Rough figures, taken from calculations and perturbed at random

HfO2 (space group Pca21), Si on Hf's site next to interstitial O; approximate HSE06; Eb (> 0 is attractive) for Si_Hf^{+} + O_i^{0} ⇌ (Si_Hf-O_i)^{+} 1.16 eV